Surrogate-model predictions

PdCoO2(01-12) [R-3m]/Ni(110) [Fm-3m] interface
functional: ML-r²SCAN+rVV10
separation work: 2.69 J/m2

Nb2Se3(10-1) [P2_1/m]/LaScO3(001) [Pnma] interface
functional: ML-r²SCAN+rVV10
remark: this method failed a lab check: work of separation
separation work: 0.92 J/m2

Rh(110) [Fm-3m]/CaSnO3(010) [Pnma] interface
functional: ML-r²SCAN+rVV10
remark: this method failed a lab check: work of separation
separation work: 2.21 J/m2

Pnma Co2Si(100) on Pnma Ca2Si(001)
functional: ML-r²SCAN+rVV10
remark: this method failed a lab check: work of separation
separation work: 2.65 J/m2

I4/mmm Hf3Te2(001) on I41/amd Mo2N(101)
functional: ML-r²SCAN+rVV10
separation work: 1.76 J/m2

I4/mmm KAgO(110) on Pbcn Rh2O3(100)
functional: ML-r²SCAN+rVV10
separation work: 1.15 J/m2

RuAl(110) bonded to baddeleyite-structured ZrO2(001)
functional: ML-r²SCAN+rVV10
remark: this method failed a lab check: a work of adhesion's change between two substrates
ideal work of separation (W_sep): 1.81 J/m2

NiMnSb(100) [F-43m]/Ti3SiC2(0001) [P6_3/mmc] interface
functional: ML-r²SCAN+rVV10
separation work: 3.76 J/m2

Pm-3m MgAu(100) on I-42m Zr3GeO8(001)
functional: ML-r²SCAN+rVV10
remark: this method failed a lab check: work of separation
separation work: 2.23 J/m2

ZrTe(10-11) [P-6m2]/SrMg(111) [Pm-3m] interface
functional: ML-r²SCAN+rVV10
separation work: 1.65 J/m2

MnIr(110) [P4/mmm]/IrSi(011) [Pnma] interface
functional: ML-r²SCAN+rVV10
separation work: 3.87 J/m2

Zn2SnO4(001) [Imma] [spinel (100)]/Xe(100) [Fm-3m] interface
functional: ML-r²SCAN+rVV10
separation work: 0.22 J/m2

HoTe(100) [Fm-3m]/Ca2PI(0001) [R-3m] interface
functional: ML-r²SCAN+rVV10
remark: this method failed a lab check: work of separation
separation work: 0.31 J/m2

P-3m1 Mg3Nb6O11(10-10) on Pmc21 InGaN2(100) [wurtzite (11-20)]
functional: ML-r²SCAN+rVV10
separation work: 1.79 J/m2

Sc2C(0001) [P-3m1]/Ge2ON2(110) [Cmc2_1] interface
functional: ML-r²SCAN+rVV10
remark: this method failed a lab check: work of separation
separation work: 3.48 J/m2

Hf(0001) [P6_3/mmc]/Ta(100) [Im-3m] interface
functional: ML-r²SCAN+rVV10
separation work: 4.04 J/m2

YMg(100) [Pm-3m]/AgI(110) [F-43m] interface
functional: ML-r²SCAN+rVV10
remark: this method failed a lab check: work of separation
separation work: 1.82 J/m2

Pt2Ge(10-10) [P-62m]/SrPd2(100) [Fd-3m] interface
functional: ML-r²SCAN+rVV10
separation work: 2.76 J/m2

PdAs2(100) [Pa-3]/Ca(100) [Fm-3m] interface
functional: ML-r²SCAN+rVV10
separation work: 2.09 J/m2

BN(0001) [P6_3/mmc]/Mg2Ge(110) [Fm-3m] interface
functional: ML-r²SCAN+rVV10
separation work: 0.27 J/m2

Na(110) bonded to HfN(001)
functional: ML-r²SCAN+rVV10
remark: this method has passed no lab check, and failed one on pairs that react
ideal work of separation (W_sep): 0.81 J/m2

P42/mnm CrO2(100) on Fd-3m MgRh2O4(110)
functional: ML-r²SCAN+rVV10
remark: this method failed a lab check: work of separation
separation work: 2.84 J/m2

BaO(100) [Fm-3m]/Li2O(111) [Fm-3m] interface
functional: ML-r²SCAN+rVV10
separation work: 0.65 J/m2

B6P(0001) [R-3m]/MoTe2(0001) [P6_3/mmc] interface
functional: ML-r²SCAN+rVV10
separation work: 0.81 J/m2